Machine-learning estimates for possibly hypothetical materials

ML-DD-r2SCANH with spin-orbit coupling run on Ge4Te3HIr3Se8 (R3m, #160) finished: estimated band gap = 0.9 eV
ML-r²SCAN run on CaAlSiH (P63mc, #186) finished: bulk modulus = 58 GPa
ML-r2SCAN+rVV10 run on Ba2BiBH4Se7 (P21/m, #11), temperature: 300 finished: mean lattice thermal conductivity with one isotope of each element at 300 K by the Boltzmann equation in r2SCAN = 0.5 W/(m K)
ML-r²SCAN run on Ru2ZrO (Cmmm, #65) finished: phonon-limited resistivity at 300 K = 25 μΩ cm
ML-r2SCAN+rVV10 run on NaNO3 (P21/m) finished: hole mass = 6 m_e
ML-r2SCAN+rVV10 run on ScRhSe (Pmn21, #31) finished: estimated band gap = 0.0 eV
ML-r²SCAN run on ErHf2Zr3Ag3 (P4/m, #83) finished: plasma frequency = 2.7 eV
ML-r²SCAN run on Sc3TaRe5 (P63/mcm), (10-10) surface finished: surface energy = 2.5 J/m2
ML-r2SCAN+rVV10 run on cubic ScAuSn(110)/tetragonal BaTiO3(100) junction, fit 2 (remark: this method failed a lab check) finished: work of separation = 1.6 J/m²
ML-r²SCAN run on protactinium(IV) oxide (I41/a, #88) finished: bulk modulus = 209 GPa
ML-r2SCAN+U run on CuMn2(PO4)2 (P-1), (10-1) surface finished: surface energy = 0.6 J/m2
ML-HSE run on CaPtTeO6 (C2/c), (001) surface, from the bulk band edges finished: ionization energy = 5.5 eV
ML-HSE run on Ca5V3O12Cl (P63/m) (remark: without LO-TO splitting) finished: highest zone-center phonon frequency = 950 cm-1
ML-HSE06 with spin–orbit coupling run on In0.125Al0.875N/Al0.375Ga0.625N on ZnO(10−10) (remark: this method failed a lab check) finished: electron barrier from the first layer into the second = -0.2 eV
ML-r2SCAN+rVV10 run on amorphous Si67B18Al15 oxide (remark: a learned potential made the glass) finished: Young's modulus = 61 GPa
ML-r2SCAN+U and HSE06 run on CoHfF6 (R-3) finished: electronic permittivity = 2.1
ML-r2SCAN+rVV10 with HSE06 band edges run on Pb(001)/LaInO3(001) interface finished: electron barrier = 1.5 eV
ML-r2SCAN+U run on Eu2PbInO6 (P21/c, #14) finished: estimated band gap = 0.0 eV
ML-G0W0 with spin-orbit coupling run on Ca3CdB4S8O2 (P-3, #147) finished: estimated band gap = 4.4 eV
ML-r2SCAN+rVV10 run on Bi(0001) on ScPO4(100) (zircon structure) (remark: this method failed a lab check) finished: work of separation = 0.3 J/m²
ML-r2SCAN+rVV10 run on tetragonal FePt(001)/tetragonal CuBSe2(110) junction (remark: this method failed a lab check) finished: work of separation = 2.1 J/m²
ML-HSE run on Cd5OS4 (I-4m2, #119), point defect N_O (remark: further charges may be stable) finished: transition level above valence band (+1/0) = 0.4 eV
ML-r2SCAN+D3 run on amorphous Ga30Sb9Ge9S52 (remark: a learned potential made the glass) finished: formation energy = -0.5 eV/atom
ML-r²SCAN run on Au3Si on amorphous HfO2 with 4.5 O/nm² between them (remark: a learned potential made the glass; this method failed a lab check) finished: effective work function = 5.0 eV